Approximate values: calculated results with some random noise added.

The conduction band offset of the film with respect to the substrate that approximate r2SCAN+rVV10 with HSE06 band edges assigns to a P4̄m2 Ga₂AsP(100) [zincblende (110)]/I4/mcm AgAuF₄(110) stack is 1.36 eV.
With exchange and correlation described by approximate r2SCAN+rVV10 with HSE06 band edges, the conduction band offset of the film with respect to the substrate for a Cmcm BaCu₄S₃(010)/R3̄m RbTmO₂(101̄4) stack (remark: 4f levels left out) is about -3.0 eV.
Approximate r2SCAN+rVV10 with HSE06 band edges puts the conduction band offset of the film with respect to the substrate for a Fm3̄m PbSe(100)/Pa3̄ RuTe₂(100) stack at about -0.9 eV.
If approximate r2SCAN+rVV10 with HSE06 band edges is used for I4/mmm Rb2HgO2(001) on Pa-3 RuS2(100), the resulting conduction band offset of the film with respect to the substrate is 2.55 eV.
Approximate r2SCAN+rVV10 with HSE06 band edges puts the conduction band offset of the film with respect to the substrate for a F4̄3m ZnTe(110)/F4̄3m InP(110) stack at 0.77 eV.
Q: What is the approximate r2SCAN+rVV10 with HSE06 band edges conduction band offset of the film with respect to the substrate for a Pmmm KAuO₂(011)/P6₃/m Ba₄Ta₂O₉(101̄2) stack? A: about -2.71 eV.
For a P6₃/mmc WS₂(0001)/P6̄2m SrP(101̄0) stack, the conduction band offset of the film with respect to the substrate at the approximate r2SCAN+rVV10 with HSE06 band edges level of theory is about -0.24 eV.
Entry for P21/m Bi2In4S9(001) on R-3m Bi2Te3(0001): approximate r2SCAN+rVV10 with HSE06 band edges conduction band offset of the film with respect to the substrate = about 1.41 eV.
In approximate r2SCAN+rVV10 with HSE06 band edges, the conduction band offset of the film with respect to the substrate associated with a Pbca PdS₂(001)/Imma SiB₃(110) stack is -0.69 eV.
Going by approximate r2SCAN+rVV10 with HSE06 band edges, the conduction band offset of the film with respect to the substrate for a P4̄m2 HgCdTe₂(100) [zincblende (110)]/P4̄3m Cu₃TaTe₄(110) stack should be -1.50 eV.
The short answer is that the approximate r2SCAN+rVV10 with HSE06 band edges conduction band offset of the film with respect to the substrate for a R3̄m KPrTe₂(101̄4)/Pnma CaSc₂O₄(001) stack (remark: 4f levels left out) is about -0.43 eV.
In approximate r2SCAN+rVV10 with HSE06 band edges, the conduction band offset of the film with respect to the substrate associated with Pna21 BiInO3(010) on F-43m CdS(110) is about 1.4 eV.
We report the approximate r2SCAN+rVV10 with HSE06 band edges conduction band offset of the film with respect to the substrate for a Fdd2 Ba₃P₄(110)/Pbam PbZrO₃(001) stack as -0.4 eV.
Using approximate r2SCAN+rVV10 with HSE06 band edges, we find that the conduction band offset of the film with respect to the substrate for C2/m Ga4GeO8(001) on I4/mmm Ba2ZnN2(001) is about -1.3 eV.
The conduction band offset of the film with respect to the substrate for an I4̄2d ZnGeP₂(100)/Cmc2₁ SrBi₂Ta₂O₉(100) stack, according to approximate r2SCAN+rVV10 with HSE06 band edges, is 1.01 eV.
For a F4̄3m CdSe(100)/I4̄2m Cu₂HgSiTe₄(001) stack, approximate r2SCAN+rVV10 with HSE06 band edges gives the conduction band offset of the film with respect to the substrate as about 0.2 eV.
